The (11-20) surface of KCa5Nb3C3O19 (space group P3m1) was studied in ML-r2SCAN meta-GGA, where its surface energy equals 0.91 J/m².
The (100) surface of La2SbN (space group P4/nmm) was studied in ML-r2SCAN+rVV10, where its surface energy equals 0.92 J/m².
Within ML-r2SCAN+rVV10, a (120) slab of Na2SnSe3 (space group P21/c) is found to have a surface energy of 0.34 J/m².
A (0001) slab of V10Ir6O27 (space group R3m) was studied in ML-r2SCAN meta-GGA, where its surface energy equals 1.16 J/m².